compound, symmetry, theory, elastic tensor component C11 [GPa]
La4AgAl3, "Pmm2, orthorhombic", ML-DFT-r2SCAN, 67
TiTaIr, "Cmcm, orthorhombic", ML-DFT-r2SCAN, 349
YNi4Ge2, "Pnma, orthorhombic", ML-DFT-r2SCAN, 233
marcasite chromium diantimonide, -, ML-DFT-r2SCAN, 126